IrPdCaO₆ (space group P-1, No. 2) was studied in ML-r²SCAN, where its Debye temperature of the mean phonon frequency equals 725 K. CdK₄As₂ (space group R-3m, No. 166) was studied in ML-r2SCAN+rVV10, where its Debye temperature of the mean phonon frequency equals 199 K. Within ML-r²SCAN, Ca₃C₃O (space group P1, No. 1) is found to have a Debye temperature of the mean phonon frequency of 761 K. Within ML-r²SCAN, Bi₂TmSe₄I (space group P4/mmm, No. 123) is found to have a Debye temperature of the mean phonon frequency of 204 K. Pd₂La₅O₁₂ (space group C2/m, No. 12) was studied in ML-r²SCAN, where its Debye temperature of the mean phonon frequency equals 570 K. Ag3Al (space group Pm-3m) was studied in ML-r²SCAN, where its Debye temperature of the mean phonon frequency equals 244 K. Within ML-r2SCAN+U, Mn₂Ti₄Zr₂HfBa₃O₂₁ (space group P2₁/c, No. 14) is found to have a Debye temperature of the mean phonon frequency of 690 K. FeOP (space group P2₁/c, No. 14) was studied in ML-r²SCAN, where its Debye temperature of the mean phonon frequency equals 648 K. Within ML-r²SCAN, InCa₂ (space group P6₃/mmc, No. 194) is found to have a Debye temperature of the mean phonon frequency of 220 K. Within ML-r²SCAN, Pd₃S₄ (space group Fd-3m, No. 227) is found to have a Debye temperature of the mean phonon frequency of 429 K. Within ML-r²SCAN, KNiPaS3 (space group Cmcm) is found to have a Debye temperature of the mean phonon frequency of 345 K. FeGaCd₂As₂S₂ (space group Fdd2, No. 43) was studied in ML-r²SCAN, where its Debye temperature of the mean phonon frequency equals 330 K.